{"compound": "PtY/a-Al2O3 gate stack, with 2 O/nm² at the interface", "method": "ML-r2SCAN", "remark": "a learned potential made the glass; this method failed a lab check", "effective work function [eV]": 3.58}
{"compound": "largely disordered LaPt on amorphous Al2O3", "method": "ML-r2SCAN", "remark": "a learned potential made the glass; this method failed a lab check", "effective work function [eV]": 3.32}